crystal  space group  case  theory  remark  result
cobalt aluminum silicide (Co3Al2Si3)  P-1  (010) slab  ML-DFT (r2SCAN)  -  surface energy per unit area 1.67 J/m²
cobalt (0001) contact to 1L palladium disulfide  -  -  ML-r²SCAN+rVV10 with HSE06 band edges  this method failed a lab check  electron injection barrier 0.76 eV
amorphous Hf27.6Lu8.7O54.1N9.5  -  -  ML-r²SCAN with HSE06's shift  a learned potential made the glass; this method failed a lab check  predicted Eg (Tauc) 4.11 eV
Nb2AsSe2 in bilayer form  -  -  ML-r²SCAN+rVV10  this method failed a lab check  interfacial work of separation 0.400 J/m²